Learned estimates of DFT results

Calculations on FeSn4P4 [P1] with ML-r²SCAN yield a mean electron mass of 0.51 electron masses.
With ML-r²SCAN, we obtain for a (112) slab of SrCa3Be2Si3Pd3 [I4/mmm] a surface energy of 1.00 J/m².
Calculations on the PdCu–BeTe(110) interface with ML-r2SCAN with HSE06 band edges (remark: this method failed a lab check) yield an electron barrier of 1.78 eV.
With ML-r2SCAN+rVV10, we obtain for the (001) surface of Na3Cu2F7 [Ccce] (from the bulk band edges) an ionization potential of 6.20 eV.